Neural-network predictions for materials that may not exist (not simulated directly):

[ML-r2SCAN] Zr3Cu on amorphous SiO2 (remark: a learned potential made the glass): unrelaxed work of separation = 2.68 J/m²
[ML-r2SCAN+rVV10] K₂MgTe₂ in #36: energy of formation = -1.20 eV/atom
[ML-r2SCAN+rVV10] Al₄SnGeTe₂ (301) in #121, from the bulk band edges: ionization energy = 4.99 eV
[ML-r2SCAN] Ti9Mn3Si4Ge2C6 in P3m1: shear modulus = 121 GPa
[ML-r2SCAN] Sr₃HfNb₃Ga₄Pd₄ in #187 (remark: without LO-TO splitting): top optical phonon = 238 cm-1
[ML-r2SCAN] Ga₄B₆O₁₅ in #146, 300 K: isotopically pure lattice thermal conductivity = 7.8 W/(m K)
[ML-r2SCAN] Ti₄Ta₂Ga₃C₃ in #15: predicted band gap = 0.00 eV
[ML-QSGW] Hf2N2S in Immm: predicted band gap = 4.03 eV
[ML-r2SCAN] CsScSi₃TeAs₄ in #1: mean lattice thermal conductivity with one isotope of each element at 300 K by the Boltzmann equation in r2SCAN = 1.24 W/(m K)
[ML-r2SCAN+U] NaTi₇V₇O₂₄(SO₄) in #1 (remark: without LO-TO splitting): top optical phonon = 940 cm-1
[ML-r2SCAN] BaY₄Si₅O₁₇ in #11 (remark: without LO-TO splitting): top optical phonon = 1103 cm-1
[ML-r2SCAN] TaNi₂Mg in #123: energy of formation = -0.18 eV/atom
[ML-PBEsol] Au₃Bi in #59: predicted band gap = 0.00 eV
[ML-r2SCAN+rVV10] Pb2Sb2S5 in P2/c, neutral S vacancy, S-rich: defect formation energy = 1.51 eV
[ML-r2SCAN and r2SCAN+rVV10] BaAu2GeOS3 in P1: electronic permittivity = 5.85
[ML-r2SCAN] Ti₁₆Sb₃TcO₄₀ in #1: predicted band gap = 1.14 eV
[an ML model of the study of a defect (r2SCAN, against HSE06's band edges)] Cd₂NbSbO₇ in #91, Ta_Nb center (remark: further charges may be stable): defect's formation energy in mid-gap, under the growth that favours it = -0.39 eV
[ML-r2SCAN] tin in #141, palladium dissolved at low concentration: heat of solution from its element = -0.49 eV
[ML-r2SCAN] amorphous Fe39B23Co38 (remark: a learned potential made the glass): density = 7.77 g/cm³
[ML-HSE06] BaBi₃Ti₃Sb₅O₂₄ in #143: energy of formation = -1.92 eV/atom
[ML-r2SCAN with HSE06's shift] 43.7SiO₂-41.4HfO₂-14.9Al₂O₃ glass (mol%) (remark: a learned potential made the glass; this method failed a lab check): predicted Tauc gap = 6.02 eV
[ML-r2SCAN+rVV10] tetragonal Ba₄As₂O(001) grown on tetragonal SnO(001) (remark: this method failed a lab check): work of separation = 0.36 J/m²
[ML-HSE06] Cs₅Si₄O₆F₉ in #164: energy of formation = -3.01 eV/atom
[ML-r2SCAN+rVV10 with HSE06 band edges] W(110) on a Zr-ended orthorhombic perovskite-structured CaZrO₃(010) substrate: electron barrier = 1.89 eV